AgBaCaLa in P4mm, No. 99 by ML-r²SCAN -> interband ε_2 at 3 eV 4.95
MgP3Pt7Sr2 in I-4m2, No. 119 by ML-r²SCAN -> interband ε_2 at 3 eV 10.5
IrLa2Sn2 in C2/m, No. 12 by ML-r²SCAN -> interband ε_2 at 3 eV 12.6
Pd6TaTi in P4/mmm, No. 123 by ML-r²SCAN -> interband ε_2 at 3 eV 25.8
Ge2Ni2W2Zr in Immm, No. 71 by ML-r²SCAN -> interband ε_2 at 3 eV 18.0
Au2ScSrZr in I-4m2, No. 119 by ML-r²SCAN -> interband ε_2 at 3 eV 7.64
CGe2NV4 in P-3m1, No. 164 by ML-r²SCAN -> interband ε_2 at 3 eV 12.9
CCaRuY2 in P4/mmm, No. 123 by ML-r²SCAN -> interband ε_2 at 3 eV 8.9
AlCo2Ni9 in P4/mmm, No. 123 by ML-r²SCAN -> interband ε_2 at 3 eV 12.0
Hf3Pt4Zn in P4/mmm, No. 123 by ML-r²SCAN -> interband ε_2 at 3 eV 9.2
Al3Fe4Sc in P4/mmm, No. 123 by ML-r²SCAN -> interband ε_2 at 3 eV 13.2
Ga8InMn14Sr4Zn21 in Cm, No. 8 by ML-r²SCAN -> interband ε_2 at 3 eV 13.9
La3Hf3Zn15Cu4Sn2 in P-6m2 by ML-r²SCAN -> interband ε_2 at 3 eV 14.4
Ge3Ir4ScSr2 in P-4m2, No. 115 by ML-r²SCAN -> interband ε_2 at 3 eV 13.6
Au2Cu3Ni3Pt in I4mm, No. 107 by ML-r²SCAN -> interband ε_2 at 3 eV 10.3
Co2Pt9Zn in P4/mmm by ML-r²SCAN -> interband ε_2 at 3 eV 13.6
Ag2Ga13MgRh15Y6 in Imm2, No. 44 by ML-r²SCAN -> interband ε_2 at 3 eV 11.3
CCrTa in C2/m, No. 12 by ML-r²SCAN -> interband ε_2 at 3 eV 16.9
CrCuIr2 in I4/mmm, No. 139 by ML-r²SCAN -> interband ε_2 at 3 eV 22.6
Bi4La2Sn in P-4m2, No. 115 by ML-r²SCAN+rVV10 -> interband ε_2 at 3 eV 15.8
YRhAu in I4mm by ML-r²SCAN -> interband ε_2 at 3 eV 14.0
ScCu8Au3 in R3m by ML-r²SCAN -> interband ε_2 at 3 eV 11.0
Au2Ca3Pt7 in R-3m, No. 166 by ML-r²SCAN -> interband ε_2 at 3 eV 10.4
CoPd3 in C2/m by ML-r²SCAN -> interband ε_2 at 3 eV 11.8
Au5CaPd6 in Immm, No. 71 by ML-r²SCAN -> interband ε_2 at 3 eV 11.2
Bi4Mg3Zn2 in C2/m, No. 12 by ML-r²SCAN+rVV10 -> interband ε_2 at 3 eV 22.9
FeCrMnIr in F-43m by ML-r²SCAN -> interband ε_2 at 3 eV 22.1
IrSrZn2 in R3m, No. 160 by ML-r²SCAN -> interband ε_2 at 3 eV 8.4
V6MnAl in C2/c by ML-r²SCAN -> interband ε_2 at 3 eV 21.5
Y5RuIr2 in Pbam by ML-r²SCAN -> interband ε_2 at 3 eV 15.4
Ag6InMg2 in P4_2/mnm, No. 136 by ML-r²SCAN -> interband ε_2 at 3 eV 6.52
Cl6IrSr in C2/c, No. 15 by ML-r²SCAN+rVV10 -> interband ε_2 at 3 eV 1.09